Estimates for ideal, clean interfaces

cubic ZrW₂(100)/orthorhombic Sb₂S₃(100) stack by estimated r2SCAN+rVV10 (remark: this method failed a lab check: work of separation) -> W_sep 3.53 J/m^2
tetragonal NbPd₃(112)/monoclinic Te₂O₅(100) stack by estimated r2SCAN+rVV10 (remark: this method failed a lab check: work of separation) -> W_sep 2.9 J/m^2
Pmc21 ScAlN2(100) [wurtzite (11-20)] on Pnnm FeSe2(010) by estimated r2SCAN+rVV10 -> W_sep 0.74 J/m^2
hexagonal Ta₄AlC₃(0001)/trigonal Li₂CeP₂(0001) stack by estimated r2SCAN+rVV10 (remark: this method failed a lab check: work of separation) -> W_sep 2.07 J/m^2
tetragonal Mo₃B₂(110)/orthorhombic CsPbBr₃(010) stack by estimated r2SCAN+rVV10 (remark: this method failed a lab check: work of separation) -> W_sep 1.45 J/m^2
rhombohedral Al₂O₃(01-12)/orthorhombic ZnO₂H₂(101) stack by estimated r2SCAN+rVV10 -> W_sep 1.4 J/m^2
cubic Ra(110)/trigonal TiTe₂(0001) stack by estimated r2SCAN+rVV10 -> W_sep 1.1 J/m^2
Cmcm CrB(111) on P-3m1 Pr2O2Se(01-11) by estimated r2SCAN+rVV10 (remark: this method failed a lab check: work of separation) -> W_sep 1.74 J/m^2